Estimated by a model fitted to DFT

When Zn (0001) on SrSnO3 (001) is calculated with surrogate r2SCAN+rVV10 (remark: this method failed a lab check: a work of adhesion's change between two substrates), the ideal work of separation is 1.21 J/m2.

We ran surrogate r2SCAN+rVV10 on the orthorhombic ScGe (111)/orthorhombic Ta3N5 (110) interface (remark: this method failed a lab check: work of separation) and found that its ideal work of separation is 1.49 J/m2.

When Au (001) on LaInO3 (001) is calculated with surrogate r2SCAN+rVV10 (remark: this method failed a lab check: a work of adhesion's change between two substrates), the ideal work of separation is 1.2 J/m2.

We ran surrogate r2SCAN+rVV10 on the tetragonal HfSiS (001)/hexagonal TaSi2 (10-11) interface and found that its ideal work of separation is 0.98 J/m2.

We ran surrogate r2SCAN+rVV10 on Pd (111) on N-ended ε-TaN-structured TaN (11−21) (remark: this method has passed no lab check, and failed one on pairs that react) and found that its ideal work of separation is 3.14 J/m2.

When the fcc Cu (111)/tetragonal Zr5Te4 (110) interface is calculated with surrogate r2SCAN+rVV10, the ideal work of separation is 1.58 J/m2.

We ran surrogate r2SCAN+rVV10 on the hexagonal Be (0001)/orthorhombic Nb2B3 (010) interface and found that its ideal work of separation is 3.89 J/m2.

When Pnma NiSi(011) on P63/mmc NiSb(10-10) is calculated with surrogate r2SCAN+rVV10, the ideal work of separation is 2.37 J/m2.

We ran surrogate r2SCAN+rVV10 on Ir (001) on Ti2N (101) (remark: this method has passed no lab check, and failed one on pairs that react) and found that its ideal work of separation is 4.6 J/m2.

We ran surrogate r2SCAN+rVV10 on the rhombohedral CuAlO2 (01-12)/hexagonal K3Bi (10-10) interface and found that its ideal work of separation is 0.47 J/m2.

When Pm-3m ZrRh3(111) on F-43m Li2AgSb(100) is calculated with surrogate r2SCAN+rVV10 (remark: this method failed a lab check: work of separation), the ideal work of separation is 2.25 J/m2.

We ran surrogate r2SCAN+rVV10 on the hexagonal Co (10-11)/palmierite-type Ba3P2O8 (0001) interface (remark: this method failed a lab check: work of separation) and found that its ideal work of separation is 0.41 J/m2.

When the hexagonal Pt2Ge (10-11)/NaCl-type NaH (100) interface is calculated with surrogate r2SCAN+rVV10 (remark: this method failed a lab check: work of separation), the ideal work of separation is 1.61 J/m2.

When I4/mmm NbGa3(001) on I-42d CuBSe2(110) is calculated with surrogate r2SCAN+rVV10 (remark: this method failed a lab check: work of separation), the ideal work of separation is 0.94 J/m2.

We ran surrogate r2SCAN+rVV10 on P63/mmc Ru(10-11) on Fm-3m Rh(100) and found that its ideal work of separation is 5.43 J/m2.

We ran surrogate r2SCAN+rVV10 on the cubic TiC (100)/rhombohedral NaTlO2 (10-14) interface (remark: this method failed a lab check: work of separation) and found that its ideal work of separation is 0.75 J/m2.

We ran surrogate r2SCAN+rVV10 on the cubic YPd3 (111)/cubic Mg3NF3 (100) interface (remark: this method failed a lab check: work of separation) and found that its ideal work of separation is 1.25 J/m2.

When P4/mmm FePt(100) on P-3m1 Ni2In3(01-11) is calculated with surrogate r2SCAN+rVV10, the ideal work of separation is 3 J/m2.

When Li(110) on RuB2(110) (ruthenium diboride structure) is calculated with surrogate r2SCAN+rVV10 (remark: this method has passed no lab check, and failed one on pairs that react), the ideal work of separation is 2.72 J/m2.

We ran surrogate r2SCAN+rVV10 on the hexagonal BN (0001)/tetragonal AgInSe2 (103) interface and found that its ideal work of separation is 0.22 J/m2.

We ran surrogate r2SCAN+rVV10 on P63/mmc Mg(0001) on Fm-3m BaSe(100) (remark: this method failed a lab check: work of separation) and found that its ideal work of separation is 0.42 J/m2.

We ran surrogate r2SCAN+rVV10 on the rutile RuO2 (100)/orthorhombic SrSn (111) interface and found that its ideal work of separation is 2.09 J/m2.

When Pm-3m ZrIr3(100) on Pm-3m CoGa(110) is calculated with surrogate r2SCAN+rVV10, the ideal work of separation is 4.44 J/m2.

We ran surrogate r2SCAN+rVV10 on the ilmenite-type CaSnO3 (10-14)/orthorhombic Sr2Ta2O7 (010) interface and found that its ideal work of separation is 1.17 J/m2.

When P63/mmc Co(10-11) on I41/amd TaBO4(110) is calculated with surrogate r2SCAN+rVV10 (remark: this method failed a lab check: work of separation), the ideal work of separation is 1.36 J/m2.

We ran surrogate r2SCAN+rVV10 on Fd-3m LaPt2(110) on P42/nmc Nb4O5(100) and found that its ideal work of separation is 2.97 J/m2.

When the cubic Xe (111)/orthorhombic Ca3SiO (110) interface is calculated with surrogate r2SCAN+rVV10, the ideal work of separation is 0.17 J/m2.

We ran surrogate r2SCAN+rVV10 on Ru (0001) on Li3PO4 (010) (remark: this method failed a lab check: a work of adhesion's change between two substrates) and found that its ideal work of separation is 0.84 J/m2.

When the fcc Cu (100)/hexagonal PdTe (10-10) interface is calculated with surrogate r2SCAN+rVV10, the ideal work of separation is 1.84 J/m2.

When the tetragonal TiAlN2 (001) [rock salt (100)]/tetragonal AgLaOS (102) interface is calculated with surrogate r2SCAN+rVV10 (remark: this method failed a lab check: work of separation), the ideal work of separation is 1.56 J/m2.

When Cr (110) on YB2 (10−11) is calculated with surrogate r2SCAN+rVV10 (remark: this method has passed no lab check, and failed one on pairs that react), the ideal work of separation is 3.81 J/m2.

We ran surrogate r2SCAN+rVV10 on the cubic FeNi3 (100)/C15 MgCu2 (100) interface and found that its ideal work of separation is 3.73 J/m2.